Formula; Symmetry; Method; Predicted bandgap [eV]
Li4La3As2Pb2ClO11; P42/mnm; ML-HSE06 hybrid DFT; 3.53
ordered BeTe0.8Se0.2; I-4m2; ML-HSE06 hybrid DFT; 2.60
ordered K0.5Rb1.5Zn0.25Hg0.75O2; I4/mmm; ML-DD-RSH-CAM with spin-orbit coupling; 5.10
NiB2C2; I4/mcm; ML-HSE06 hybrid DFT; 0.07
BaSrInSbO6; F-43m; ML-G0W0 with spin-orbit coupling; 3.42
Zn2SnSiAs4; I-4; ML-HSE06 with spin-orbit coupling; 1.27
Ti3Si16Ag6Se7S34; P-1; ML-HSE06 hybrid DFT; 1.86
potassium tetraperoxotantalate(V); I-42m; ML-DD-r2SCANH with spin-orbit coupling; 7.74
Ga5Ge2; Pnma; ML-HSE06 hybrid DFT; 0.00
Na3Fe(SeO4)3; R-3; ML-HSE06 hybrid DFT; 4.01
Ag4As3PS12; C2/m; ML-HSE06 hybrid DFT; 1.14
GeTeMo3Se3S; Imm2; ML-HSE06 hybrid DFT; 0.77
CaZnPuS4; Imma; ML-HSE06 hybrid DFT; 1.36
Sc2NiGe6; P4/m; ML-HSE06 hybrid DFT; 0.00
La3CrN5; I4/mcm; ML-HSE06 hybrid DFT; 1.29
C10H10OSe; P-1; ML-HSE06 hybrid DFT; 3.54
HgIn2Te2; C2/m; ML-HSE06 hybrid DFT; 0.03
Ta2FePdSn2; I-42d; ML-HSE06 hybrid DFT; 1.20
Co3GaO6; R3; ML-HSE06 hybrid DFT; 3.79
Ba3Ga2O6; P2_1; ML-HSE06+D3; 4.77
BeAgGaTe3; P2_1/m; ML-HSE06 hybrid DFT; 0.62
Rb3CoV2F9; P-3m1; ML-HSE06 hybrid DFT; 3.04
ZrSe2IBr; P-1; ML-HSE06 hybrid DFT; 1.91
LiMg2LaO4; Pmn2_1; ML-HSE06 hybrid DFT; 5.28
CsLiMgH4; R-3; ML-HSE06 hybrid DFT; 4.33
Li2Zn2SiSe2Cl2; I-4m2; ML-HSE06 hybrid DFT; 1.92
Cs2NpBr6; P-31m; ML-HSE06 hybrid DFT; 3.10
CeGe2Te2As4Se10; C2/c; ML-HSE06 hybrid DFT; 0.84
PaPO5; P4/n; ML-DD-r2SCANH with spin-orbit coupling; 5.95
ScTlS3; P2_1/m; ML-GW (G₀W₀@HSE06); 2.35
Bi31GeN32Se16; P4mm; ML-HSE06 hybrid DFT; 0.00
NiCuTe; Pmn2_1; ML-HSE06 hybrid DFT; 0.00